# Properties predicted by machine learning for known or invented materials (not simulated directly)

- YMn₆Al₃Sn₆B₃ (P-3m1, trigonal): ML-r²SCAN net magnetic moment 0.001 μB/atom
- LiZr₂Se₄ (Fd-3m, cubic): ML-r²SCAN absorption of a small sphere in water (700 to 1350 nm) 6.18 μm²/μm³
- Sc₂(TeO₄)₃ (R-3, rhombohedral), at a temperature of 300 K: ML-r²SCAN lattice thermal conductivity 5.2 W/(m K)
- ZnCr₃NiAsO₁₃ (C2/m, monoclinic): ML-r2SCAN+U distance to the next conduction band of its spin 0.18 eV